All values below are estimates from a machine-learned model of what the named method would give, not calculations or measurements. Some random noise has been added.

As for the Ru-on-Si substitution and a single vanadium atom replacing Si side by side in SiGe, the binding energy (energy released when two neutral defects form a neutral pair) with ML-predicted HSE06 comes out at 1.23 eV.
For a vacancy whose nearest neighbours include three Sn in germanium with one Mo atom in an interstitial position attached, ML-predicted HSE06 gives the interstitial detachment energy (cost of moving the added interstitial far from the cluster, all species neutral) as about 2.5 eV.
In the ML-predicted HSE06 description of the first-neighbour pair formed by one Sc atom in place of a host Ge atom and a single Ni atom replacing Ge in SiGe (F-43m), the binding energy (neutral pair relative to its separate neutral parts, positive if bound) is about 1.07 eV.
The ML-predicted HSE06 result for the association energy (energy released on pairing, with all species neutral) of substitutional Ti with the Na interstitial as its nearest neighbour in Si (Fd-3m) is 1.1 eV.
Method: ML-predicted HSE06; property: stepwise interstitial binding energy; structure: a single W interstitial attached to the ZnV cluster in germanium (remark: all defects neutral); value: 3.0 eV.
The sequential binding energy (energy with which the preformed neutral cluster holds one further neutral interstitial) obtained with ML-predicted HSE06 for a vacancy decorated with four Sb on adjacent substitutional sites in Si (Fd-3m) after capturing Ag at an interstitial site is 2.2 eV.
The ML-predicted HSE06 value of the binding energy (drop in energy from two distant neutral defects to one neutral pair) for the nearest-neighbour configuration of Ni at an interstitial site and the S_i defect in silicon is 1.1 eV.
The predicted pair binding energy (energy of the isolated neutral defects minus that of the neutral pair) for silicon with a single Mo atom replacing Si sitting right next to an extra Zr atom between lattice sites, using ML-predicted HSE06, is about 2.4 eV.
At the ML-predicted HSE06 level, the pair dissociation energy (energy needed to split the neutral pair into isolated neutral defects) for the 1NN complex of an extra Ru atom between lattice sites with Pt on the Si sublattice in SiGe, ordered as zinc blende (the real alloy is random) is 1.8 eV.
Density functional theory with ML-predicted HSE06 puts the trapping energy (energy released when the neutral cluster binds one more neutral interstitial) for Zn at an interstitial site trapped by a single S3V defect in Si (Fd-3m) at 2.57 eV.
At the ML-predicted HSE06 level, the capture energy (drop in energy on adding one neutral interstitial to the neutral cluster) for an extra O atom between lattice sites attached to a cluster of one Mg substituted next to a vacancy in Si (Fd-3m) is 2.0 eV.
In the ML-predicted HSE06 description of the Cd_Si substitutional defect and Pt at a site normally held by Si side by side in Si (remark: all defects neutral), the pair binding energy is 0.70 eV.
For the F interstitial and an interstitial W atom side by side in SiGe, ordered as zinc blende (the real alloy is random), ML-predicted HSE06 gives the binding energy (neutral pair relative to its separate neutral parts, positive if bound) as 1.14 eV.
The pair binding energy (neutral charge states, negative if unbound) that ML-predicted HSE06 assigns to the first-neighbour pair formed by interstitial F and In on a host lattice site in Ge is 0.81 eV.
Going by ML-predicted HSE06, the defect-pair binding energy for the first-neighbour pair formed by La occupying one Si site and one Na atom in an interstitial position in SiGe, ordered as zinc blende (the real alloy is random) (remark: all defects neutral) should be 1.8 eV.
